Rough figures, taken from calculations and perturbed at random.

For monolayer PtSe2 on Ta(110) (remark: the sheet didn't stay whole), approximate r2SCAN+rVV10 gives the unrelaxed separation energy per unit area as about 6.03 J m-2.
Result for the bismuth-nitrogen pair (Bi_{Si}–N_{Si}) in diamond cubic silicon, approximate HSE06 level, binding energy for Bi_{Si} (q = +1) + N_{Si} (q = -1) ⇌ (Bi_{Si}–N_{Si}) (q = 0) (isolated defects minus complex): 1.8 eV.
The approximate r²SCAN result for the ΔE_seg (bulk Si → interface) of Cl as an interstitial at the interface of Si0.75Ge0.25 on Si(001) (1.69×10¹⁴ per cm²) (remark: the alloy is an ordered stand-in) is about -0.1 eV.
Density functional theory with approximate r2SCAN (Ansatz, on VASP's structure) puts the ΔSBH for electrons for B_Ge at the a-Ti0.33(Si,Ge)0.67/Si0.5Ge0.5 interface (layer 1, site 3, neighbors: 1 Ti + 2 Ge + 1 Si, sample 2) at -0.31 eV.
For the binding energy for neutral pair from neutral constituents (isolated defects minus complex) of Sn on Si's site next to Sn on Si's site in alpha-quartz SiO2 (P3221), approximate HSE06 yields about -0.07 eV.
With the approximate r²SCAN functional, the segregation energy from bulk Si0.75Ge0.25 for interstitial Br at the Si/Si0.75Ge0.25(001) interface (1.66 x 10^14 cm^-2) (remark: the alloy is an ordered stand-in) works out to -0.07 eV.
Density functional theory with approximate r2SCAN+rVV10 with HSE06 band edges puts the conduction band discontinuity ΔE_c (positive if higher in InGaP2) for InGaP2 (112) [P-4m2] [zincblende (110)] on HgCdTe2 (100) [P-4m2] [zincblende (110)] at 1.2 eV.
The n-type Schottky barrier for VB2 on Ge(111) (remark: this method failed its lab check), according to approximate r2SCAN with HSE06 band edges, is 0.9 eV.
Note that the approximate r2SCAN+rVV10 with HSE06 band edges valence band discontinuity ΔE_v (positive if higher in MgSc2S4) for Fd-3m MgSc2S4(110) on P-3m1 Mg3Nb6O11(11-20) is -2.1 eV.
